Estimated by a model fitted to DFT

{"formula": "fluorite CaF2", "case": "1NN complex of Zn occupying one Ca site with substitutional Mo on the Ca site", "xc": "surrogate HSE06", "remark": "shallow levels aren't counted", "thermodynamic 0/-1 level above the valence band [eV]": 7.8}
{"formula": "3C-SiC", "case": "In substituting for Si directly beside the Nb-on-Si substitution", "xc": "surrogate HSE06", "binding energy in the neutral charge state [eV]": 2.22}
{"formula": "zinc-blende GaAs", "case": "one Y atom in place of a host Ga atom paired with a single Mn interstitial at nearest-neighbour distance", "xc": "surrogate HSE06", "reaction energy gain for Y_Ga(0) + Mn_i(+2) → Y_Ga–Mn_i(+2) [eV]": 0.2}
{"formula": "low quartz (SiO2)", "case": "nearest-neighbour configuration of Hf at a site normally held by Si and I on the O sublattice", "xc": "ML-predicted HSE06", "binding energy (Fermi level at the conduction band's bottom) [eV]": 1.61}
{"formula": "hexagonal GaN", "case": "Hf_Ga-Sb_Ga pair", "xc": "ML-HSE06", "remark": "shallow levels aren't counted", "thermodynamic charge transition level (+3/+2) from the valence band [eV]": 2.83}
{"formula": "MgO", "sg": "Fm-3m", "case": "one Na atom in place of a host Mg atom paired with one P atom in place of a host O atom at nearest-neighbour distance", "xc": "ML-predicted HSE06", "energy lowering upon pairing, Na_Mg(-1) + P_O(0) → Na_Mg–P_O(-1) [eV]": 0.12}
{"formula": "zinc-blende ZnS", "sg": "F-43m", "case": "boron substituting for zinc next to indium on the zinc site", "xc": "ML-predicted HSE06", "binding energy (positive if they attract) (between neutral defects) [eV]": 0.86}
{"formula": "hafnon, HfSiO4", "case": "Ga_Hf-Re_Si complex", "xc": "estimated HSE06", "binding energy associated with Ga_Hf(-1) + Re_Si(-1) → Ga_Hf–Re_Si(-2) [eV]": 0.28}
{"formula": "CuAu-I ordered InGaAs2", "sg": "P-4m2", "case": "La_Ga substitution paired with substitutional Nb on the Ga sublattice, an ordered alloy", "xc": "ML-HSE06", "remark": "shallow levels aren't counted", "transition level above valence band (+2/0) [eV]": 0.36}
{"formula": "2H-WS2", "case": "complex of a Se atom occupying a S site and interstitial Ni", "xc": "ML-HSE06", "remark": "shallow levels aren't counted", "thermodynamic charge transition level (+1/0) from the valence band [eV]": 0.62}
{"formula": "zinc-blende GaP", "case": "As on Ga's site next to F on P's site", "xc": "surrogate HSE06", "remark": "shallow levels aren't counted", "energy of the 0/-1 transition below the conduction band bottom [eV]": 0.21}
{"formula": "HfZrO4", "sg": "Pc", "case": "single W atom replacing Hf as a nearest neighbour of one C atom in place of a host Hf atom, an ordered alloy", "xc": "ML-HSE06", "remark": "shallow levels aren't counted", "-3/-4 thermodynamic level (from VBM) [eV]": 4.89}
{"formula": "bixbyite In2O3", "case": "Si substituting for In directly beside the P_In substitutional defect", "xc": "estimated HSE06", "binding energy for P_In(0) + Si_In(+1) → P_In–Si_In(+1) [eV]": 0.84}
{"formula": "2H-WSe2", "case": "nearest-neighbour pair of substitutional As on the Se site and In on the W sublattice", "xc": "surrogate HSE06", "remark": "shallow levels aren't counted", "0/-1 level, VBM-referenced [eV]": 0.43}
{"formula": "rutile SnO2", "sg": "P42/mnm", "case": "P atom occupying an O site beside substitutional Br on the O sublattice", "xc": "ML-HSE06", "binding energy (attraction positive) for Br_O(+1) + P_O(+5) → Br_O–P_O(+6) [eV]": -1.02}
{"formula": "alpha-Al2O3", "case": "nearest-neighbor pair of Si on the O site and Cl in place of one O atom", "xc": "surrogate HSE06", "pair binding energy at total charge +1 [eV]": 0.69}
{"formula": "zinc-blende AlAs", "case": "single Zn atom replacing Al and Hf occupying one Al site side by side", "xc": "estimated HSE06", "Fermi-level-dependent binding energy at mid-gap [eV]": 0.39}
{"formula": "monoclinic HfO2", "sg": "P21/c", "case": "Ta_Hf substitution beside B at a Hf site", "xc": "surrogate HSE06", "reaction energy gain for B_Hf(-1) + Ta_Hf(+1) → B_Hf–Ta_Hf(0) [eV]": 0.55}
{"formula": "β-Ga2O3", "sg": "C2/m", "case": "Al replacing a Ga atom next to a Ni atom at an interstitial site", "xc": "surrogate HSE06", "binding energy of the 0 complex [eV]": 0.05}
{"formula": "diamond", "case": "diffusing Ba interstitials in charge state +2", "xc": "ML-HSE06", "migration barrier [eV]": 3.02}
{"formula": "rhombohedral LiTaO3", "case": "diffusing Si interstitials carrying total charge +4", "xc": "estimated HSE06", "migration enthalpy [eV]": 2.51}
{"formula": "germanium", "case": "Zn on the Ge sublattice next to Ga substituting for Ge", "xc": "ML-HSE06", "remark": "shallow levels aren't counted", "thermodynamic -1/-2 level above the valence band [eV]": 0.27}
{"formula": "cuprite Cu2O", "case": "nearest-neighbour pair of substitutional La on the Cu site and Cl at a site normally held by O", "xc": "estimated HSE06", "remark": "shallow levels aren't counted", "transition level below conduction band (+2/+1) [eV]": 1.99}
{"formula": "zinc-blende SiGe", "case": "nearest-neighbour configuration of Lu on the Ge sublattice and a single Si interstitial, an ordered alloy", "xc": "estimated HSE06", "binding energy (attraction positive) for Lu_Ge(-1) + Si_i(+2) → Lu_Ge–Si_i(+1) [eV]": 1.4}
{"formula": "wurtzite ZnO", "case": "Ni on Zn's site next to interstitial Mn", "xc": "ML-predicted HSE06", "energy gain upon Ni_Zn(0) + Mn_i(+2) → Ni_Zn–Mn_i(+2) [eV]": 0.41}
{"formula": "ZrO2", "case": "Ta(i) [+3], tetragonal", "xc": "estimated r2SCAN", "energy barrier for diffusion (excluding formation) [eV]": 1.89}
{"formula": "C-type Sc2O3", "case": "Cu_i defect as a nearest neighbour of substitutional O on the Sc site", "xc": "ML-predicted HSE06", "remark": "shallow levels aren't counted", "-2/-3 level, VBM-referenced [eV]": 4.92}
{"formula": "cubic BAs", "sg": "F-43m", "case": "complex of sulfur substituting for arsenic and silicon on the boron site", "xc": "ML-predicted HSE06", "binding energy (positive if they attract) (between neutral defects) [eV]": 1.29}
{"formula": "anatase TiO2", "case": "W_int carrying total charge +3", "xc": "ML-HSE06", "kinetic barrier to long-range diffusion [eV]": 1.96}
{"formula": "zinc-blende ZnSe", "case": "Re on Zn's site next to Si on Se's site", "xc": "ML-HSE06", "binding energy in the neutral charge state [eV]": 2.05}
{"formula": "β-Si3N4", "case": "Si_N substitution beside a Be_Si substitution", "xc": "ML-HSE06", "remark": "shallow levels aren't counted", "energy of the +1/0 transition above the valence band top [eV]": 2.53}
{"formula": "GeO2", "sg": "P3121", "case": "Sb atom at an interstitial site, q = +5, α-quartz", "xc": "estimated r2SCAN", "migration barrier [eV]": 1.71}